Estimates from a network trained on simulations for known or invented materials (not simulated directly).

crystal & space group & system & method & result \\
\hline
LaPd6NpS8 & P-6m2 & (0001) surface & ML-RPBE & E$_{ad}$ of O using RPBE 0.2 eV \\
Ti$_{5}$VC$_{3}$(131) surface & Cmmm, No. 65 & - & ML-RPBE & E$_{ad}$ of H using RPBE -1.1 eV \\
La$_{3}$CBi(151) surface & Cmmm, No. 65 & - & an ML model of the study of adsorption in HSE06+D4 (starting from r2SCAN's structures) & adsorption energy of oxygen from HSE06 with the D4 dispersion correction -3.1 eV \\
Ca$_{2}$ZnAl$_{2}$Si$_{3}$(10$\bar{1}$2) surface & P3m1, No. 156 & - & an ML model of the study of adsorption in HSE06 (starting from r2SCAN's structures) & hybrid-DFT (HSE06) adsorption energy for *Cl -2.0 eV \\
ordered Ba$_{0.5}$Ca$_{0.5}$Ag(112) surface & P4/mmm, No. 123 & - & ML-RPBE & E$_{ad}$ of C using RPBE 3.4 eV \\
Rb9O2 & P21/m & (111) surface & an ML model of the study of adsorption in HSE06 (starting from r2SCAN's structures) & hybrid-DFT (HSE06) adsorption energy for *H -0.3 eV \\
La$_{2}$Y$_{12}$Al$_{3}$Si$_{6}$Ru$_{15}$(011) surface & Amm2, No. 38 & - & ML-r2SCAN & H adsorption energy (r2SCAN) -1.1 eV \\
orthorhombic ErCo2Ni3 & No. 65 & (1 1 0) surface plane & ML-r2SCAN & DFT-r2SCAN CH$_{3}$ adsorption energy -0.1 eV \\
LiCoH$_{3}$(111) surface & Pm$\bar{3}$m, No. 221 & - & ML-RPBE & E$_{ad}$ of O using RPBE 0.3 eV \\
LaAg5 & P6/mmm & (10-10) surface & an ML model of the study of adsorption in HSE06+D4 (starting from r2SCAN's structures) & adsorption energy of hydrogen from HSE06 with the D4 dispersion correction -0.9 eV \\
NaInSb$_{4}$(100) surface & C2/c, No. 15 & - & ML-RPBE & E$_{ad}$ of C using RPBE 4.5 eV \\
merenskyite (palladium ditelluride) & - & (0001) surface & ML-RPBE & E$_{ads}$ of OH (RPBE) 1.0 eV \\
Ni$_{15}$S$_{16}$(10$\bar{1}$4) surface & R$\bar{3}$m, No. 166 & - & ML-r2SCAN & H adsorption energy (r2SCAN) -0.3 eV \\
GdIrGe & Pnma & (110) surface & ML-RPBE & E$_{ad}$ of H using RPBE -0.7 eV \\
Au$_{4}$MoO$_{4}$(100) surface & I4/mmm, No. 139 & - & ML-RPBE & E$_{ad}$ of H using RPBE -0.3 eV \\
NbMg$_{2}$(113) surface & Fddd, No. 70 & - & ML-RPBE & E$_{ads}$ of OH (RPBE) -1.6 eV \\
MgSc2Se4 & Cmcm & (061) surface & ML-RPBE & E$_{ad}$ of C using RPBE 4.4 eV \\
ThZr$_{4}$Co$_{8}$(100) surface & I4/mmm, No. 139 & - & an ML model of the study of adsorption in HSE06+D4 (starting from r2SCAN's structures) & adsorption energy of fluorine from HSE06 with the D4 dispersion correction -2.6 eV \\
La$_{2}$AcBC$_{2}$N(321) surface & I$\bar{4}$3m, No. 217 & - & an ML model of the study of adsorption in HSE06 (starting from r2SCAN's structures) & hybrid-DFT (HSE06) adsorption energy for *H -0.9 eV \\
HfPdGa$_{2}$(102) surface & Pnma, No. 62 & - & ML-r2SCAN & DFT-r2SCAN H$_{2}$O adsorption energy -1.0 eV \\
GdS (gadolinium monosulfide) & P6$_{3}$/mmc, No. 194 & (10$\bar{1}$0) surface & an ML model of the study of adsorption in HSE06+D4 (starting from r2SCAN's structures) & adsorption energy E$_{ads}$ of HCOO calculated using HSE06 with the D4 dispersion correction -3.8 eV \\
ScRuSn2 & Cmcm & (102) surface & an ML model of the study of adsorption in HSE06 (starting from r2SCAN's structures) & ΔE$_{ads}$(CO) at the HSE06 level -2.0 eV \\
LaZrIn2 & Cmcm & (110) surface & ML-RPBE & E$_{ad}$ of O using RPBE -1.9 eV \\
Zr$_{3}$TaC$_{4}$(201) surface & Cmmm, No. 65 & - & an ML model of the study of adsorption in HSE06 (starting from r2SCAN's structures) & hybrid-DFT (HSE06) adsorption energy for *S -1.1 eV \\